Approximate values: calculated results with some random noise added.

The value we adopt for the approximate PBE0 (+3/+1) CTL above the VBM of the N-Hf pair (NO–HfY) in cubic Y₂O₃ is about 1.59 eV.
Approximate DFT (r2SCAN) | the H-W pair (Hᵢ–W_In) in bixbyite In₂O₃ (remark: at or just beyond a band edge in HSE06) | (+3/+1) CTL above the VBM | about 2.1 eV
Q: What is the approximate hybrid DFT (HSE06) (0/-2) CTL above the VBM for Al on C's site next to As on C's site in C (Fd-3m) (remark: at or just beyond a band edge in HSE06)? A: 5.3 eV.
For the W-Li pair (WIn–LiZn) in InGaZnO₄ (P2/m, monoclinic, modeled as an ordered alloy), approximate PBE0 gives the (+1/0) CTL above the VBM as 2.91 eV.
When the P–vacancy pair (VSi–PSi) in Si is treated with approximate DFT (r2SCAN), the (+1/0) CTL above the VBM is about 0.22 eV.
For reference, the approximate PBE0 acceptor ionization energy (0/-1) for Zr on Hf's site next to a vacancy of O in monoclinic HfO2 (P21/c) is 5.45 eV.
Approximate PBE0 (+1/0) CTL above the VBM for Hf on Al's site next to a vacancy of O in alpha-Al2O3 (R-3c): 5.97 eV.
The (+1/-1) CTL above the VBM that approximate DFT (r2SCAN) assigns to the H-Ge pair (Hᵢ–Ge_Si) in 4H-SiC is 1.4 eV.
The approximate DFT (r2SCAN) value of the (+1/0) CTL above the VBM for the F-Sc pair (Fᵢ–Sc_Si) in 4H-SiC is about 0.4 eV.
When Si on Y's site next to a vacancy of O in cubic Y2O3 (Ia-3) is treated with approximate DFT (r2SCAN), the (-1/-3) CTL above the VBM is 4.44 eV.
For C on O's site next to P on Si's site in alpha-quartz SiO2 (P3221) (remark: C_O–P_Si(-1) is lower with its parts further apart), the acceptor ionization energy (0/-1) expected from approximate DFT (r2SCAN) is 4.08 eV.
For the Si-S pair (SiB–SN) in BN (F4̄3m, cubic), the (+2/+1) CTL above the VBM at the approximate DFT (r2SCAN) level of theory is 3.67 eV.
The entry for the Sn-S pair (SnHf–SO) in m-HfO₂ (remark: a level of S_O–Sn_Hf may be missing) records the approximate hybrid DFT (HSE06) (+2/0) CTL above the VBM as about 1.55 eV.
Approximate PBE0 | C on O's site next to Si on Zr's site in monoclinic ZrO2 (P21/c) | (+4/+3) CTL above the VBM | 3.23 eV
The (+2/0) CTL above the VBM that approximate hybrid DFT (HSE06) assigns to F on O's site next to interstitial H in HfO2 (Pca21) is about 3.60 eV.
